Q: What does ML-r²SCAN give for CoRu4Ir [Amm2]?
A: The predicted band-gap energy is 0.00 eV.

Q: What does ML-r²SCAN give for IrPd2Ga2 [Cmmm]?
A: The predicted band-gap energy is 0.00 eV.

Q: What does ML-r²SCAN give for Dy14Mn16Re5Si2C15 [Cmcm] (remark: 4f levels left out)?
A: The predicted band-gap energy is 0.00 eV.

Task: estimate the ML-r²SCAN result for MgNi6In8 [R-3].
Answer: predicted band-gap energy 0.00 eV

Q: What does ML-r²SCAN+rVV10 give for Y3Cu2 [Cmmm]?
A: The predicted band-gap energy is 0.00 eV.

Task: estimate the ML-r²SCAN result for Mg5Bi [Cmmm].
Answer: predicted band-gap energy 0.00 eV

Task: estimate the ML-r²SCAN result for KLaFe4Co2 [Amm2].
Answer: predicted band-gap energy 0.00 eV

Q: What does ML-r²SCAN give for Ti9Zn6W2Au [P4/mmm]?
A: The predicted band-gap energy is 0.00 eV.

Q: What does ML-r²SCAN give for Au5Al3 [P63/mcm]?
A: The predicted band-gap energy is 0.00 eV.

Q: What does ML-r²SCAN give for MoFeRuBe [Cmmm]?
A: The predicted band-gap energy is 0.00 eV.

Q: What does ML-r²SCAN+rVV10 give for YTl2Cd3As3Se7 [P2]?
A: The predicted band-gap energy is 1.30 eV.

Task: estimate the ML-r²SCAN+rVV10 result for Na3Tl2Zn3InS9 [Cm].
Answer: predicted band-gap energy 1.18 eV

Q: What does ML-r²SCAN+rVV10 give for Rb2NaAs [Cmcm]?
A: The predicted band-gap energy is 0.58 eV.

Q: What does ML-r²SCAN give for TiTa2Zn [P4/nmm]?
A: The predicted band-gap energy is 0.00 eV.

Q: What does ML-r²SCAN+rVV10 give for ScCuBe4 [F-43m]?
A: The predicted band-gap energy is 0.00 eV.

Q: What does ML-r²SCAN give for Pb4Zr3TiO12 (PZT 75/25) [R3c]?
A: The predicted band-gap energy is 3.40 eV.

Q: What does ML-r²SCAN+rVV10 give for SnCaAg2S2 [P3m1]?
A: The predicted band-gap energy is 0.00 eV.

Task: estimate the ML-r²SCAN result for CuZn7 [Fm-3m].
Answer: predicted band-gap energy 0.00 eV

Task: estimate the ML-r²SCAN result for RbK2Se2 [P63/mmc].
Answer: predicted band-gap energy 0.96 eV

Task: estimate the ML-r²SCAN+rVV10 result for Ba6RhPt [Amm2].
Answer: predicted band-gap energy 0.00 eV

Task: estimate the ML-r²SCAN result for Mg5Rh2Pd [P4mm].
Answer: predicted band-gap energy 0.00 eV

Task: estimate the ML-r²SCAN+rVV10 result for Eu5La2P2 [Cmce].
Answer: predicted band-gap energy 0.00 eV

Q: What does ML-r²SCAN give for Hf2Sc2Ti3Ge8B2 [C2/m]?
A: The predicted band-gap energy is 0.00 eV.

Q: What does ML-r²SCAN give for Ca2Sc6Co4Sn5Rh3 [R3]?
A: The predicted band-gap energy is 0.00 eV.

Task: estimate the ML-r²SCANh result for Mn4Nb4CrGe7O24 [P2/c].
Answer: predicted band-gap energy 1.90 eV

Q: What does ML-r²SCAN+rVV10 give for Rb4Si5O12 [P-4]?
A: The predicted band-gap energy is 4.97 eV.

Q: What does ML-r²SCAN give for Ti8In4BN3 [P-3m1]?
A: The predicted band-gap energy is 0.00 eV.

Q: What does ML-r²SCAN+rVV10 give for C14H15BrO3 [P21]?
A: The predicted band-gap energy is 3.56 eV.

Q: What does ML-r²SCAN give for La2Ag4B [P21/m]?
A: The predicted band-gap energy is 0.00 eV.

Q: What does ML-r²SCAN give for Be2FeCoIr4 [P42/mmc]?
A: The predicted band-gap energy is 0.00 eV.

Q: What does ML-r²SCAN+rVV10 give for Se7H7IN2O3 [P-1]?
A: The predicted band-gap energy is 1.45 eV.

Task: estimate the ML-r²SCAN result for CuZn5Ge4 [C2/m].
Answer: predicted band-gap energy 0.00 eV